Values estimated by a neural network:

When cubic Hg1 K1 Na1 Te1 (space group F$\bar{4}$3m) is calculated with ML-HSE06, the refractive index is 2.77.